Neural-network predictions for materials that may not exist

ML-r²SCAN predicts that crystalline V<sub>3</sub>Fe in contact with Al<sub>2</sub>O<sub>3</sub> (remark: a learned potential made the glass) has a unrelaxed work of separation of 3.3 J/m².
ML-r2SCAN+rVV10 predicts that Ag<sub>9</sub>Ge<sub>8</sub>Pr<sub>3</sub>S<sub>2</sub>Te<sub>15</sub> in P2<sub>1</sub>, no. 4 (remark: without LO-TO splitting) has a highest zone-center phonon of 298 cm-1.
ML-r²SCAN predicts that Cs<sub>3</sub>GaSe<sub>3</sub> in C2/m, no. 12 (temperature: 300) has a mean lattice thermal conductivity with one isotope of each element at 300 K by the Boltzmann equation in r2SCAN of 0.32 W/(m K).
ML-r²SCAN predicts that the (110) surface of Ge<sub>2</sub>Pt<sub>5</sub>Y in Immm, no. 71 has a work function of 4.5 eV.
ML-r²SCAN gives Ba<sub>9</sub>Ge<sub>11</sub>Hg<sub>12</sub>Nb<sub>3</sub> in P2/c, no. 13 a plasma frequency of 1.6 eV.
ML-r2SCAN+rVV10 gives amorphous Al64Si36 oxynitride with 49% N (remark: a learned potential made the glass) a density of 3.0 g/cm³.
ML-r2SCAN+U predicts that Ca2YNi2ScO7 in Ima2 has a hole mass of 1.0 m_e.
ML-r²SCAN predicts that the (10-14) surface of AgS<sub>2</sub>Sc in R-3m, no. 166 (from the bulk band edges) has an ionization potential of 5.6 eV.